ML estimates for real and hypothetical materials (not simulated directly)

[ML-r2SCAN+rVV10] Br8Cl2NaOs (C2/m): me* = 3.4 mₑ
[ML-r2SCAN] Lu2Mn3O7 (Pnnm): mh* = 6.3 mₑ
[ML-r2SCAN+rVV10] As4Ba3Pt2Zn2 (P-3m1): B0 = 70 GPa
[ML-r2SCAN+rVV10] amorphous As31Te40Se29 (remark: a learned potential made the glass): modulus of elasticity in tension = 17.1 GPa
[ML-r2SCAN+U] CaI4U (C2/c): modulus of rigidity (G) = 8.7 GPa
[ML-r2SCAN+rVV10] I4/mmm Dy2O2Te(102) on Fd-3m La2Hf2O7(110) (remark: this method failed a lab check): ideal work of separation = 1.10 J/m^2
[ML-r2SCAN with hybrid band edges] 3C-SiC–a-Sc2Zr2O7 interface (remark: a learned potential made the glass; this method failed a lab check): Ec(Sc2Zr2O7) - Ec(3C-SiC) = 2.24 eV
[ML-PBEsol] WZn (I-42m), (001) facet: specific surface energy = 1.65 J/m^2
[ML-r2SCAN+rVV10 with HSE06 band edges] 1L-MoSe2 on a palladium (100) electrode (remark: this method failed a lab check): Ec − EF at the interface = 0.99 eV
[ML-r2SCAN] Ge4O9Rb2 (Pca21): mh* = 15.9 mₑ
[ML-r2SCAN+rVV10 with HSE06 band edges] S3Y2 (C2/m), Y antisite on the S site (remark: further charges may be stable): trap level Et − Ev (0/-) = 2.64 eV
[ML-r2SCAN] Na2AcPuF8 (I-4): heat of formation = -3.83 eV per atom
[ML-r2SCAN+rVV10] cubic spinel zinc thioaluminate (110)/orthorhombic strontium pyrotantalate (010) (remark: this method failed a lab check): ideal work of separation = 0.56 J/m^2
[ML-r2SCAN] Ag2GeHfO5 (P41), (110) facet, from the bulk band edges: E_vac − E_VBM = 5.97 eV
[ML-r2SCAN] In12LaMg4 (Im-3): ρ(300 K) = 28.3 μΩ cm
[ML-r2SCAN+rVV10 with HSE06 band edges] Ga4SbAs3 (P-43m), Sn on Sb's site (remark: further charges may be stable): trap level Et − Ev (0/-) = 0.02 eV